NiRh₄PdSi₂ (space group P4/mmm, No. 123)
functional: ML-r2SCAN
slope of ln(magnetic moment) vs. ln(volume): 1.4

Ta₄Fe₂As (space group Fd-3m, No. 227)
functional: ML-r2SCAN
slope of ln(magnetic moment) vs. ln(volume): 1.9

Ni₂MnF₆ (space group P4₂/mnm, No. 136)
functional: ML-r2SCAN+U
slope of ln(magnetic moment) vs. ln(volume): 0.1

Ba4V3Ag2P3O26 (space group P21/c)
functional: ML-r2SCAN+U
slope of ln(magnetic moment) vs. ln(volume): 0.1

Na2MnSn2S6 (space group I4/mcm)
functional: ML-r2SCAN+rVV10
slope of ln(magnetic moment) vs. ln(volume): 0.1

KSrDySc₂Cu₂S₇ (space group P-1, No. 2)
functional: ML-r2SCAN+rVV10
remark: 4f moments left out
slope of ln(magnetic moment) vs. ln(volume): 0.3

Ni₂MoO₅ (space group C2/c, No. 15)
functional: ML-r2SCAN+U
slope of ln(magnetic moment) vs. ln(volume): 0.1

TiRu₄Zn₃ (space group I4/mmm, No. 139)
functional: ML-r2SCAN
slope of ln(magnetic moment) vs. ln(volume): 5.3

Co₂AuGe (space group Fm-3m, No. 225)
functional: ML-r2SCAN
slope of ln(magnetic moment) vs. ln(volume): 1.9

La2Cr2B2N (space group C2/m)
functional: ML-r2SCAN
slope of ln(magnetic moment) vs. ln(volume): 2.2

C₉H₆CoN₆O₂ (space group C2/m, No. 12)
functional: ML-r2SCAN+rVV10
slope of ln(magnetic moment) vs. ln(volume): 0.0

BaIr2B2 (space group Fddd)
functional: ML-r2SCAN
slope of ln(magnetic moment) vs. ln(volume): 2.3

Ra₂IrN₂ (space group I4/mmm, No. 139)
functional: ML-r2SCAN
slope of ln(magnetic moment) vs. ln(volume): 0.7

Sr₂CrF₈ (space group C2/m, No. 12)
functional: ML-r2SCAN
slope of ln(magnetic moment) vs. ln(volume): 0.1

KMg₄Mn₆O₁₅ (space group Im-3m, No. 229)
functional: ML-r2SCAN+U
slope of ln(magnetic moment) vs. ln(volume): 0.3

Ag₂CrTe₄ (space group I-42m, No. 121)
functional: ML-r2SCAN+rVV10
slope of ln(magnetic moment) vs. ln(volume): 0.4

Cr₆Si₂As (space group P-62m, No. 189)
functional: ML-r2SCAN
slope of ln(magnetic moment) vs. ln(volume): 1.1

Na2VSbClO6 (space group P1)
functional: ML-r2SCAN
slope of ln(magnetic moment) vs. ln(volume): 0.1

MnTiSeO6 (space group P-31c)
functional: ML-r2SCAN+U
slope of ln(magnetic moment) vs. ln(volume): 0.1

GaTiCoRu (space group P4mm, No. 99)
functional: ML-r2SCAN
slope of ln(magnetic moment) vs. ln(volume): 5.3

Cd₂FeF₆ (space group P4₂/mnm, No. 136)
functional: ML-r2SCAN+U
slope of ln(magnetic moment) vs. ln(volume): 0.0

Sr₂CeIrO₆ (space group C2/m, No. 12)
functional: ML-r2SCAN
slope of ln(magnetic moment) vs. ln(volume): 0.2

MgMn₂PtO₆ (space group R3, No. 146)
functional: ML-r2SCAN+U
slope of ln(magnetic moment) vs. ln(volume): 0.4

Nb2FeGa3 (space group P63/mmc)
functional: ML-r2SCAN
slope of ln(magnetic moment) vs. ln(volume): 1.1